Crystal & Symmetry & Case & Functional & Remark & Result \\
\hline
TaP(001) (I4₁md) contact to C(110) (Fd3̄m) & - & - & ML-r2SCAN+rVV10 with HSE06 band edges & this method failed a lab check & n-SBH 4.43 eV \\
interface of PbGeO₃ with BaGe₀.₅Zr₀.₅O₃ on NaNbO₃(001) & - & - & an ML model of a dielectric-dependent hybrid+SOC & this method failed a lab check & valence band offset (first layer relative to the second layer) 0.99 eV \\
AgBaP & P6₃/mmc, hexagonal & interstitial silver (Agᵢ) & ML-DD-RSH-CAM & further charges may be stable & (+1/0) thermodynamic transition level above the valence band edge 0.64 eV \\
bilayer AgAuI₄ & - & - & ML-r2SCAN+rVV10 & this method failed a lab check & ideal work of separation 0.262 J m-2 \\
PSb₂Y₃ & I4̄m2, tetragonal & - & ML-r2SCAN+rVV10 & - & plasma frequency 1.69 eV \\
amorphous Si₁₆.₃Al₁₀.₅La₈Ta₁.₄O₆₃.₈ & - & - & ML-HSE06 hybrid DFT & a learned potential made the glass & predicted bandgap energy with band tails included 5.61 eV \\
amorphous Ta65Co35 oxide & - & - & ML-r2SCAN+rVV10 & a learned potential made the glass & formation energy -2.75 eV atom⁻¹ \\
Ge₂N₁₀Si₃Zn₅(501) slab & C222, orthorhombic & - & ML-r2SCAN meta-GGA & - & E_vac − E_VBM 5.59 eV \\
W & Im-3m & dilute S solute & ML-r2SCAN meta-GGA & - & solution enthalpy referenced to the pure solute element 2.77 eV \\
Ti₃Mn gate on a-HfO₂ & - & - & ML-r2SCAN meta-GGA & a learned potential made the glass & work of separation W_sep without relaxation 3.86 J m-2 \\
Br₆CdSr₂ & P2₁/c, monoclinic & - & ML-r2SCAN+rVV10 & without LO-TO splitting & highest Γ-point phonon frequency 177 cm-1 \\
amorphous La₂₂.₂Ti₁₀.₉Si₈.₈O₂₉.₁N₂₉.₁ & - & - & ML-r2SCAN meta-GGA & a learned potential made the glass & dielectric constant κ (static) 24.3 \\